Neural-network predictions (not calculations).

Compound	Symmetry	System	Theory	E_vac − E_VBM [eV]
CrF3	P4/mbm	(100) surface	ML-r2SCAN+rVV10	8.01
silver neptunium sulfide AgNpS2	No. 148	(10-11) surface plane	ML-r2SCAN meta-GGA	4.80
Ba2GaO6Sb	No. 225	(1 0 0) surface plane	ML-r2SCAN meta-GGA	4.21
Ge6In2K3O24Sc5	No. 123	(0 0 1) surface plane	ML-r2SCAN meta-GGA	4.71